Machine-learning estimates, not calculations

ML-estimated HSE06 run on monoclinic HfO2, Be at an interstitial site in the first coordination shell of substitutional K on the Hf site finished: binding energy in the neutral charge state = 7.28 eV
ML-HSE06 run on β-Ga2O3, Si_Ga substitutional defect immediately neighbouring substitutional P on the Ga site finished: binding energy (positive if they attract) (between neutral defects) = 0.21 eV